Predictions of a model fitted to DFT:

Calculations on Al on Mg's site in Mg2VN3 (Cmc21) with ML-r2SCAN with HSE06 band edges (remark: further charges may be stable) yield an ε(0/+) − E_v of 2.56 eV.

With ML-DFT-HSE06, we obtain for Ba(K) in KNa2BO3 (#59) (remark: further charges may be stable) an ε(0/+) − E_v of 4.59 eV.

Calculations on Zr(Y) in YAgMgF6 (#102) with ML-DFT-HSE06 (remark: further charges may be stable) yield an ε(0/+) − E_v of 4.17 eV.

Calculations on Sb(Sn) in ordered Ag2Sn0.75Ge0.25S2O (#10) with ML-r2SCAN+rVV10 with HSE06 band edges (remark: further charges may be stable) yield an ε(0/+) − E_v of 0.90 eV.

With ML-r2SCAN with HSE06 band edges, we obtain for Sr on O's site in WO3 (Pbcn) (remark: further charges may be stable) an ε(0/+) − E_v of 2.87 eV.

With ML-r2SCAN with HSE06 band edges, we obtain for Zr(Tb) in Tb3CuSiSe7 (#173) (remark: further charges may be stable; 4f levels left out) an ε(0/+) − E_v of 1.65 eV.

With ML-DFT-HSE06, we obtain for interstitial Al in Sr3Al2P4 (C2/c) (remark: further charges may be stable) an ε(0/+) − E_v of 1.64 eV.

With ML-r2SCAN+rVV10 with HSE06 band edges, we obtain for P(Sr) in Sr3P2N4O12 (#6) (remark: further charges may be stable) an ε(0/+) − E_v of 2.72 eV.

With ML-r2SCAN with HSE06 band edges, we obtain for H(i) in ZnZrNb2O8 (#3) (remark: further charges may be stable) an ε(0/+) − E_v of 4.16 eV.

Calculations on V(Sb) in Cs6Na3InSb4 (#194) with ML-r2SCAN+rVV10 with HSE06 band edges (remark: further charges may be stable) yield an ε(0/+) − E_v of 1.22 eV.

Calculations on Nd(Mg) in Mg3Al2P4 (#15) with ML-DFT-HSE06 (remark: further charges may be stable; 4f levels left out) yield an ε(0/+) − E_v of 1.81 eV.

Calculations on Br on Se's site in Th2Se5 (Pbcn) with ML-DFT-HSE06 (remark: further charges may be stable) yield an ε(0/+) − E_v of 1.37 eV.